## a-SiO₂/a-HfO₂ interface with TiO_x interlayer (Ti dose 10.9×10¹⁴ cm⁻²)
ML-DFT-r2SCAN results
remark: a learned potential made the glass; this method failed a lab check; the HfO2 is largely crystalline
gate threshold voltage shift: -0.090 V

## amorphous SiO2/HfO2 with an oxide layer of 75% Tb and 25% La
ML-DFT-r2SCAN results
remark: a learned potential made the glass; this method failed a lab check; the HfO2 is largely crystalline
gate threshold voltage shift: -0.477 V

## a-SiO₂/(Nd,Mo)Ox/a-HfO₂ (Nd:Mo = 75:25 in the interlayer)
ML-DFT-r2SCAN results
remark: a learned potential made the glass; this method failed a lab check; the HfO2 is largely crystalline
gate threshold voltage shift: -0.445 V

## a-SiO₂/(Sn,Ta)Ox/a-HfO₂ (Sn:Ta = 75:25 in the interlayer)
ML-DFT-r2SCAN results
remark: a learned potential made the glass; this method failed a lab check; the HfO2 is largely crystalline
gate threshold voltage shift: -0.092 V

## a-SiO₂/(C,Ga)Ox/a-HfO₂ (C:Ga = 75:25 in the interlayer)
ML-DFT-r2SCAN results
remark: a learned potential made the glass; this method failed a lab check; the HfO2 is largely crystalline
gate threshold voltage shift: -0.369 V

## a-SiO₂/(Ho,Ac)Ox/a-HfO₂ (Ho:Ac = 75:25 in the interlayer)
ML-DFT-r2SCAN results
remark: a learned potential made the glass; this method failed a lab check; the HfO2 is largely crystalline
gate threshold voltage shift: -0.411 V

## amorphous SiO2/HfO2 with an oxide layer of 50% Li and 50% Ho
ML-DFT-r2SCAN results
remark: a learned potential made the glass; this method failed a lab check; the HfO2 is largely crystalline
gate threshold voltage shift: -0.658 V

## a-SiO₂/(Ge,U)Ox/a-HfO₂ (Ge:U = 50:50 in the interlayer)
ML-DFT-r2SCAN results
remark: a learned potential made the glass; this method failed a lab check; the HfO2 is largely crystalline
gate threshold voltage shift: -0.202 V